ML estimates for known or invented materials

[ML-r2SCAN+rVV10 with HSE06 band edges] rhombohedral CuInO2 (01-12)/monoclinic VS4 (11-1): valence offset (film less substrate) = -0.05 eV
[ML-r2SCAN+rVV10 with HSE06 band edges] CaIn2Se4 (space group I422), Mn replacing Ca (Mn_{Ca}) (remark: further charges may be stable): transition level above valence band (+1/0) = 0.16 eV